Estimates, from a fitted model

# ML-estimated atomic volume [Å³]; ML-estimated formation enthalpy per atom [eV/atom]; ML-estimated total thermal conductivity [W/mK]
Ni2RbS2: 19.69 -0.74 4.12
Se1.94S0.06O5F2: 15.06 -0.96 1.69
LaNa2HO3: 13.42 -2.34 2.38
hexagonal Cu3LuB2 (P6/mmm, hexagonal): 11.91 -0.31 30.6
V3Cu2TeS6: 16.81 -0.81 1.28
PC4H6Cl2N2O: 12.15 -0.23 1.72
Hg2NaClS2: 24.6 -0.72 0.500
VGe4H7S2O2: 14.48 -0.54 1.73